crystal & space group & case & functional & remark & result \\
\hline
Zn0.875Cd0.0625Mg0.0625S/Al0.0625Ga0.9375P on AlAs0.25P0.75(001) & - & - & ML-HSE06+SOC & - & estimated band gap Eg of Zn₀.₈₇₅Cd₀.₀₆₂₅Mg₀.₀₆₂₅S 3.10 eV \\
Ni17O4(VO6)2(VO4)4 & P2/m & - & ML-r2SCAN+U shifted to the HSE06 gap & - & Abbe no. 14.8 \\
Co2Pd & I4/mmm & - & ML-r²SCAN & - & elastic stiffness constant C12 87 GPa \\
TiBe₂(N₃)₅ & I4₁cd, No. 110 & - & ML-r²SCAN & - & energy of zero-point lattice vibrations 113 meV/atom \\
AcCuOS & P4/nmm, No. 129 & - & ML-r²SCAN & - & m_pol (holes) 1.82 mₑ \\
ordered AgAsTe₀.₅S₁.₅ & C2, No. 5 & - & ML-r²SCAN & - & maximum energy harvesting figure of merit 1.05 GPa \\
Ba₂ThGeO₆ & Fm-3m, No. 225 & at T = 300 K & ML-r²SCAN & - & lattice thermal diffusivity (D_lat) 2.09 mm²/s \\
Hf3PdP7 & Pnma & - & ML-r²SCAN & - & E_form (SOC) -0.88 eV atom⁻¹ \\
Ba9Sb2Te6 & P-31m & - & ML-r²SCAN & - & ⟨ħω_LO⟩ 15.2 meV \\
ScNi₄Ir & F-43m, No. 216 & - & ML-r²SCAN & - & d(log moment)/d(log volume) 1.60 \\
Zn₃In & Imm2, No. 44 & - & ML-r²SCAN & - & highest plasma frequency ωp in any direction 9.61 eV \\
MgPt3Zr & P4mm & - & ML-r²SCAN & - & ν 0.345 \\
LiPaCl₆ & C2/m, No. 12 & - & ML-r2SCAN+rVV10 shifted to the HSE06 gap & - & α at 589 nm (direct transitions only) 0.0 per μm \\
boric oxide (B₂O₃) & R3m, No. 160 & - & ML-r2SCAN shifted to the HSE06 gap & - & estimated excess of the optical onset over the energy gap 0.623 eV \\
C₉H₁₈INO₂ & P2₁, No. 4 & - & ML-r²SCAN & - & Eg (r2SCAN, no SOC) 4.61 eV \\
AcAuO₂ & P6₃/mmc, No. 194 & - & ML-r²SCAN & - & Eg (r2SCAN, no SOC) 2.80 eV \\
BaMg₅Al₂ & Immm, No. 71 & - & ML-r²SCAN & - & E_form (SOC) -0.12 eV atom⁻¹ \\
Mg5NiO6 & C2/m & - & ML-r2SCAN+U & - & vib. free energy (50 K) 72.6 meV/atom \\
ordered Ba₀.₅Ca₀.₅ReGe & P-3m1, No. 164 & - & ML-r²SCAN & - & elastic stiffness constant C13 28 GPa \\
Pd3Ga & P-6m2 & - & ML-r²SCAN & - & unscreened plasma energy of the conduction electrons 5.25 eV \\
OsPdIn & P-62m, No. 189 & - & ML-r²SCAN & - & elastic stiffness constant C33 254 GPa \\
Rb₃Mg₂Br₇ & I4/mmm, No. 139 & - & ML-r2SCAN+rVV10 and r2SCAN & - & total integrated IR intensity 1624 km/mol \\
film of palmierite-type Ba₃V₂O₈(01-12) on C-type Gd₂O₃(110) & - & - & ML-r2SCAN+rVV10 with HSE06 band edges & 4f levels left out & conduction-band offset (Ba₃V₂O₈ minus Gd₂O₃) -0.98 eV \\
Ti₆Sc₇ & R-3m, No. 166 & - & ML-r²SCAN & - & longitudinal sound velocity 5.86 km s⁻¹ \\
Sr₃BiO₅ & P-1, No. 2 & at T = 300 K & ML-r2SCAN+U & - & median group velocity of heat-carrying phonons 2.42 km s⁻¹ \\
LaIrPtGe2 & P2/m & - & ML-r²SCAN & - & volume-normalized absorption cross section of a small nanosphere in water (400–700 nm) 17.5 μm²/μm³ \\
V₂Sr₂Sc₄O₁₁ & Cmmm, No. 65 & at T = 300 K & ML-r2SCAN+U & - & phonon frequency below which 90% of the heat is carried 291 cm^-1 \\
ScPd₂Au₈ & C2/m, No. 12 & - & ML-r²SCAN & - & mass per unit volume 16.4 g/cc \\
CsFeHfSe₃ & Cmcm, No. 63 & - & ML-r2SCAN+rVV10 & - & minimum plasma frequency 0.12 eV \\
BaHf₃MgNpN₇ & C2/m, No. 12 & - & ML-r²SCAN & - & electron effective mass along c 1.01 mₑ \\
Sr₂Ca₈Al₄InGe₁₂ & Pmma, No. 51 & (001)-oriented surface & ML-r²SCAN & - & direction-averaged surface stress (tensile positive) 0.44 N/m \\
LiNbF6 & R-3 & - & ML-r²SCAN & - & strongest infrared line wavenumber 573 cm^-1 \\